Estimated by a model fitted to DFT

germanium, +2 state of the Cr interstitial by ML-predicted r2SCAN → migration enthalpy 0.56 eV
bulk 2H-WSe2, Ta_i with charge +2 by ML-r2SCAN → rate-limiting migration barrier 1.73 eV
InGaAs2, Hf interstitial, q = +2, ordered zinc-blende by surrogate r2SCAN → migration energy 1.24 eV
3C-SiC, mobile interstitial Ni in the +2 charge state by ML-r2SCAN → rate-limiting migration barrier 2.84 eV
α-Al2O3, interstitial Ge atoms, q = +2 by ML-estimated r2SCAN → migration barrier 2.43 eV
AlN, interstitial Pd atom with charge +2, wurtzite by ML-predicted r2SCAN → migration barrier 1.49 eV
rutile SnO2, interstitial Ta atoms [+2] by ML-r2SCAN → energy barrier for diffusion (excluding formation) 1.58 eV
YOF (R-3m), -1 state of N in interstitial configuration, rhombohedral by estimated r2SCAN → migration enthalpy 1.5 eV
TiO2, F on O moving with a neighbouring V_O, q = +1, anatase by surrogate r2SCAN → activation energy for migration 2.39 eV
NiSi (Pnma), Ga_Ni bound to a nearest-neighbour Ni vacancy, orthorhombic by ML-predicted r2SCAN → migration barrier 2.45 eV
BN (F-43m), cadmium migration by the vacancy mechanism, zinc-blende, on B's site, paired with a vacancy of B, charge -4 by ML-estimated r2SCAN → migration enthalpy 3.34 eV
hexagonal La2O3, interstitial Ta atoms [+3] by ML-estimated r2SCAN → migration barrier 1.8 eV
MoS2, Nb in interstitial configuration in charge state +1, bulk 2H by surrogate r2SCAN → rate-limiting migration barrier 1.43 eV
C (Fd-3m), Ag_int(0), diamond-cubic by ML-estimated r2SCAN → long-range migration barrier 2.04 eV
TaC, C-site Ag with an adjacent C vacancy, rock-salt by ML-predicted r2SCAN → rate-limiting migration barrier 4.32 eV
ZnS (F-43m), interstitial Nb diffusion, zinc-blende, charge +1 by surrogate HSE06 → activation energy for migration 1.21 eV